Estimates from a network trained on simulations:

Ce8AsS4N7 (space group P1) by ML-DFT (r2SCAN) -> estimated least direct gap slope with log volume -0.74 eV
BaV13O18 (space group P1) by ML-r2SCAN+U -> estimated least direct gap slope with log volume 0.53 eV
TiFe9Sn2P12O48 (space group P-1) by ML-r2SCAN+U -> estimated least direct gap slope with log volume -0.06 eV
Gd2Cu(SO4)2(ONa)4 (space group P21/c) by ML-DFT (r2SCAN) -> estimated least direct gap slope with log volume -0.81 eV
RaSnF6 (space group R-3m) by ML-DFT (r2SCAN) -> estimated least direct gap slope with log volume -2.03 eV
Sr2Cr2O5 (space group P21/c) by ML-DFT (r2SCAN) -> estimated least direct gap slope with log volume -0.05 eV
Sn2AlO3F (space group P4/nmm) by ML-r2SCAN+U -> estimated least direct gap slope with log volume 3.80 eV
Li2Ba2AsP (space group P-6m2) by ML-r2SCAN+rVV10 -> estimated least direct gap slope with log volume 0.79 eV
K3HSe2O8 (space group C2/m) by ML-DFT (r2SCAN) -> estimated least direct gap slope with log volume -1.42 eV
CsRb2NbSe4 (space group I-43m) by ML-r2SCAN+rVV10 -> estimated least direct gap slope with log volume 0.70 eV
Ni2AlTaO6 (space group R3) by ML-r2SCAN+U -> estimated least direct gap slope with log volume 0.11 eV
ZnGa2GeN4 (space group I-42m) by ML-DFT (r2SCAN) -> estimated least direct gap slope with log volume -6.69 eV
BiInO3 (space group Pm) by ML-r2SCAN+U -> estimated least direct gap slope with log volume -0.71 eV
C12H24Cl2AgN4O18Ca2 (space group P-1) by ML-r2SCAN+rVV10 -> estimated least direct gap slope with log volume 0.35 eV
Sr5Ga4O4Se7 (space group Imm2) by ML-r2SCAN+rVV10 -> estimated least direct gap slope with log volume -1.99 eV
BaCaI6 (space group R-3m) by ML-DFT (r2SCAN) -> estimated least direct gap slope with log volume 1.32 eV